Values estimated by a neural network for real and hypothetical materials (not simulated directly).

When La2Ni4InSn3 in P-4m2 is calculated with ML-hybrid DFT (HSE06), the predicted energy band gap is 0.00 eV.

When cerium strontium bismuth oxide (Ce2SrBiO6) in No. 14 is calculated with ML-hybrid DFT (HSE06), the predicted energy band gap is 0.44 eV.